ML-r²SCAN gives Y₂Sc₄In₆Ag₇ (space group Immm, no. 71) a ΔE_f of -0.4 eV/atom.